Estimates, from a fitted model

For each compound: ML-estimated fundamental gap [eV]; ML-estimated shear modulus [GPa]; ML-estimated total thermal conductivity [W m⁻¹ K⁻¹]; ML-estimated bulk modulus [GPa]
CdTeO4 | 3.1 43.8 6.2 119
RbPS2O7 | 6.2 12.5 1.89 18.7
CsTi0.15W1.85O6 | 3.2 41.0 1.70 80
LaCr2CeO6 | 2.1 96 3.64 182
YV0.95P0.05O4 | 3.7 52 8.9 134
FeSe10V3 | 0.56 16.0 1.53 33.8
NdAgS2 | 2.2 27.4 1.01 66
WSb2O7 | 2.9 52 2.81 67
K2In2S5 | 2.7 13.9 1.28 27.6
KBr0.95N0.05O3 | 4.8 11.8 1.01 19.1
CsTb0.06Dy0.94ZnTe3 | 1.7 13.1 0.76 21.1
La3AlCuSe7 | 2.0 27.8 0.82 56
Nd4Ti3O12 | 3.8 82 2.04 168
K2PtAs2Cu2O10 | 2.2 26.0 2.70 54
Zn3.2Ca0.8B6O12Te | 5.8 73 6.7 160
NaLiCdO2 | 3.3 38.4 4.23 71
Na2Be4B3.84Al0.16O11 | 6.7 43.8 3.46 60
Na3RbP2O7 | 6.3 24.2 1.34 42.9
Rb0.4K0.6Mn4O8 | 1.2 47.2 3.55 104
MnMgTe2 | 2.4 12.8 2.97 35.9
AlSbO3 | 3.8 36.8 8.5 42.4
BaHN2 | 2.4 20.1 2.85 40.5
Ba0.99Hg0.01Cu2Se2 | 1.7 22.1 0.61 55
Tl2SiSe3 [P-1, #2] | 1.7 8.5 0.489 20.8